Estimated by a model fitted to DFT

ML-estimated r2SCAN+rVV10 predicts that CuZn(110) in contact with GeO2(100) (rutile structure) (remark: this method failed a lab check: a work of adhesion's change between two substrates) has a work of separation (WoS) of 1.2 J m⁻².
ML-estimated r2SCAN+rVV10 gives hexagonal PtSb(10-11)/cubic GaSb(110) (remark: this method failed a lab check: work of separation) a work of interfacial separation of 1.4 J m⁻².
ML-estimated r2SCAN+rVV10 gives rhombohedral MgCN2(11-20)/orthorhombic MgSiN2(010) a work of interfacial separation of 1.2 J m⁻².
ML-estimated r2SCAN+rVV10 predicts that cubic SrTl(110)/tetragonal TiAlN2(110) [rock salt (100)] has a work of interfacial separation of 0.9 J m⁻².